| crystal | functional | remark | valence-band offset (first layer minus the second layer) [eV] |
|---|---|---|---|
| interface of LaInO3 with SrHfO3, (001) orientation, at the in-plane lattice constant of CaSnO3 | an ML model of a dielectric-dependent hybrid with spin–orbit coupling | this method failed a lab check | 0.75 |
| interface of Sr0.5Pb0.5Ti0.75Ge0.25O3 with Y0.5La0.5ScO3, (001) orientation, at the in-plane lattice constant of LSAT | an ML model of a dielectric-dependent hybrid with spin–orbit coupling | this method failed a lab check | 1.01 |